Q: What does ML-DFT (r2SCAN) give for Cu48Si15P (space group P1)?
A: The bulk elastic modulus is 157 GPa.

Q: What does ML-r2SCAN+U give for praseodymium nickel cobalt oxide (Pr2NiCoO6) (space group Pnma)?
A: The conduction-band effective mass is 1.1 m₀.

Task: estimate the ML-r2SCAN+U+rVV10 result for CrBr2 (chromium(II) bromide) (space group C2/m).
Answer: shear modulus G 10 GPa

Q: What does ML-DFT (r2SCAN) give for niobium indium cobalt carbide (NbIn4CoC4) (space group R-3m)?
A: The electron-phonon resistivity at 300 K is 35 μΩ·cm.

Q: What does ML-hybrid DFT (HSE06) give for titanium niobium telluride (Ti4NbTe8) (space group C2/m)?
A: The estimated energy gap is 0.0 eV.

Task: estimate the ML-r2SCAN+rVV10 with HSE06 band edges result for the tin(100)–Zr-terminated strontium zirconate (010) (orthorhombic perovskite type) interface.
Answer: n-type barrier height 1.7 eV

Task: estimate the ML-DFT (r2SCAN) result for Cd4SbCl5 (space group I41/amd).
Answer: ε∞ 4.7

Q: What does ML-DFT (r2SCAN) give for intermetallic ZnRuIn (space group P-62m)?
A: The shear modulus G is 52 GPa.

Q: What does ML-r2SCAN+rVV10 give for BAs4S3Br3 (space group P21/m)?
A: The hole effective mass mh* is 2.7 m₀.

Task: estimate the ML-r2SCAN with hybrid band edges result for the a-HfO2/1L tungsten diselenide interface (remark: a learned potential made the glass; this method failed a lab check).
Answer: electron tunneling barrier 1.5 eV

Task: estimate the ML-r2SCAN with hybrid band edges result for the a-Ga0.8Y0.2O1.5/4H-SiC interface (remark: a learned potential made the glass; this method failed a lab check).
Answer: electron tunneling barrier -0.7 eV

Q: What does ML-DFT (r2SCAN) give for a neutral O vacancy in Ba3Nb16O23 (space group Cmmm) (O-rich)?
A: The E_f is 5.5 eV.

Task: estimate the ML-DFT (r2SCAN) result for barium europium gallium oxide (BaEuGa4O8) (space group P63).
Answer: formation energy -2.4 eV atom⁻¹

Task: estimate the ML-r2SCAN+rVV10 result for P42/mnm MnF2(100) on P4/mmm MnIr(112) (remark: this method failed a lab check).
Answer: separation work 1.4 J/m²

Task: estimate the ML-DFT (r2SCAN) result for La5O2NSe4 (space group C2/m).
Answer: conduction-band effective mass 1.1 m₀

Task: estimate the ML-r2SCAN+rVV10 result for a (114)-oriented intermetallic In5Bi3 surface (space group I4/mcm).
Answer: γ_surf 0.5 J/m²

Q: What does ML-DFT (r2SCAN) give for La5InSnTe8S (space group P-1) (T = 300 K)?
A: The lattice thermal conductivity without isotope scattering is 0.6 W/(m K).

Q: What does an ML model of the study of adsorption in HSE06+D4 (starting from r2SCAN's structures) give for a (210) slab of dysprosium molybdenum carbide (DyMoC2) (space group Pnma)?
A: The CO adsorption energy (HSE06+D4) is -1.8 eV.

Task: estimate the ML-r2SCAN+rVV10 result for a film of potassium telluride (111) (Fm-3m) on Sr3GeO(100) (Pnma) (remark: this method failed a lab check).
Answer: separation work 0.6 J/m²

Q: What does ML-DFT (r2SCAN) give for YRuRh2C (space group P4/mmm)?
A: The bulk elastic modulus is 216 GPa.

Q: What does ML-DFT (r2SCAN) give for Mn in dilute solid solution in Ir (iridium) (space group Fm-3m)?
A: The enthalpy of solution from the pure element is -0.9 eV.

Q: What does ML-DFT (r2SCAN) give for amorphous tungsten-niobium-boron alloy (89 at.% W, 6 at.% Nb and 5 at.% B) (remark: a learned potential made the glass)?
A: The density (d) is 16.6 g/cm³.

Q: What does ML-DFT (r2SCAN) give for PbYb4Ge5O17 (space group P21/m)?
A: The estimated energy gap is 0.6 eV.

Task: estimate the ML-DFT (r2SCAN) result for Zr10Tl3AsRh2 (space group R-3m).
Answer: bulk elastic modulus 116 GPa

Task: estimate the ML-DFT (r2SCAN) result for a dilute Zr solute in La (space group P63/mmc).
Answer: enthalpy of solution from the pure element 0.6 eV

Q: What does ML-r2SCAN+rVV10 give for a-Zr19.4Ti10.5Bi4.1O66 (remark: a learned potential made the glass)?
A: The Young's modulus is 122 GPa.

Task: estimate the ML-r2SCAN+rVV10 result for the Pt3Sn(111)–BaO-terminated barium stannate (001) (cubic perovskite type) interface (remark: this method failed a lab check).
Answer: ideal work of separation (W_sep) 0.9 J/m²

Task: estimate the ML-DFT (r2SCAN) result for the indium–nickel anti-site defect pair in intermetallic Ni2In3 (space group P-3m1) (charge: 0).
Answer: formation energy of a close antisite pair 2.2 eV

Task: estimate the ML-hybrid DFT (HSE06) result for the (110) surface of Sr2TaN3 (space group P-1) (from the bulk band edges).
Answer: ionisation energy 3.1 eV

Task: estimate the ML-hybrid DFT (HSE06) result for Sr8ScBi3Sb4O24 (space group Imm2).
Answer: ε∞ 4.2

Task: estimate the ML-r2SCAN with HSE06 band edges result for a sulfur substitutional on phosphorus (SP) in silver phosphide (Ag2P3) (space group C2/m) (at the chemical potential limit most favorable to the defect) (remark: further charges may be stable).
Answer: defect formation energy with EF halfway between the VBM and CBM 1.0 eV

Task: estimate the ML-DFT (r2SCAN) result for an amorphous SiO2/HfO2 stack with an oxide layer whose cations are 75% phosphorus and 25% europium (remark: a learned potential made the glass; this method failed a lab check; the HfO2 is largely crystalline).
Answer: Vth shift -0.47 V